Machine-learning estimates for real and hypothetical materials (not simulated directly)

Ge with a Hf<sub>0.8</sub>Mg<sub>0.2</sub>O<sub>1.8</sub> overlayer by ML-r2SCAN with hybrid band edges (remark: a learned potential made the glass; this method failed a lab check) → electron tunneling barrier 2.8 eV
amorphous Sc0.6Pt0.4O1.7 on 4H-SiC by ML-r2SCAN with hybrid band edges (remark: a learned potential made the glass; this method failed a lab check) → electron tunneling barrier 0.3 eV
4H-SiC with a Ta<sub>2</sub>Sn<sub>2</sub>O<sub>9</sub> overlayer by ML-r2SCAN with hybrid band edges (remark: a learned potential made the glass; this method failed a lab check) → electron tunneling barrier -0.4 eV
amorphous Hf0.9Sc0.1O1.95 on AlGaAs2 by ML-r2SCAN with hybrid band edges (remark: a learned potential made the glass; this method failed a lab check) → electron tunneling barrier 1.3 eV
4H-SiC with a Sm<sub>0.9</sub>Ga<sub>0.1</sub>O<sub>1.5</sub> overlayer by ML-r2SCAN with hybrid band edges (remark: a learned potential made the glass; this method failed a lab check; 4f levels left out) → electron tunneling barrier -0.3 eV
Ge with a Ga<sub>0.8</sub>Zr<sub>0.2</sub>O<sub>1.6</sub> overlayer by ML-r2SCAN with hybrid band edges (remark: a learned potential made the glass; this method failed a lab check) → electron tunneling barrier 0.9 eV
3C-SiC with an Y<sub>0.8</sub>Mg<sub>0.2</sub>O<sub>1.4</sub> overlayer by ML-r2SCAN with hybrid band edges (remark: a learned potential made the glass; this method failed a lab check) → electron tunneling barrier 2.7 eV
GaN with a Ta<sub>0.6</sub>Ti<sub>0.4</sub>O<sub>2.3</sub> overlayer by ML-r2SCAN with hybrid band edges (remark: a learned potential made the glass; this method failed a lab check) → electron tunneling barrier 1.0 eV
4H-SiC with a Ti<sub>0.6</sub>Ca<sub>0.4</sub>O<sub>1.16</sub>N<sub>0.29</sub> overlayer by ML-r2SCAN with hybrid band edges (remark: a learned potential made the glass; this method failed a lab check) → electron tunneling barrier -0.4 eV
InAs with a Si<sub>0.6</sub>P<sub>0.4</sub>O<sub>2.2</sub> overlayer by ML-r2SCAN with hybrid band edges (remark: a learned potential made the glass; this method failed a lab check) → electron tunneling barrier 5.1 eV
Si with an AlTaO<sub>4</sub> overlayer by ML-r2SCAN with hybrid band edges (remark: a learned potential made the glass; this method failed a lab check) → electron tunneling barrier 0.9 eV
Ge with a Zr<sub>0.6</sub>Gd<sub>0.4</sub>O<sub>1.54</sub>N<sub>0.17</sub> overlayer by ML-r2SCAN with hybrid band edges (remark: a learned potential made the glass; this method failed a lab check) → electron tunneling barrier 2.1 eV
1L MoSe<sub>2</sub> with an Al<sub>0.8</sub>Hf<sub>0.2</sub>O<sub>1.6</sub> overlayer by ML-r2SCAN with hybrid band edges (remark: a learned potential made the glass; this method failed a lab check) → electron tunneling barrier 1.9 eV
SiGe<sub>3</sub> with a PdO<sub>0.86</sub>N<sub>0.1</sub> overlayer by ML-r2SCAN with hybrid band edges (remark: a learned potential made the glass; this method failed a lab check) → electron tunneling barrier 0.6 eV
Si with a Mg<sub>2</sub>Sc<sub>2</sub>O<sub>5</sub> overlayer by ML-r2SCAN with hybrid band edges (remark: a learned potential made the glass; this method failed a lab check) → electron tunneling barrier 1.7 eV
4H-SiC with a TaO<sub>1.52</sub>N<sub>0.65</sub> overlayer by ML-r2SCAN with hybrid band edges (remark: a learned potential made the glass; this method failed a lab check) → electron tunneling barrier -0.3 eV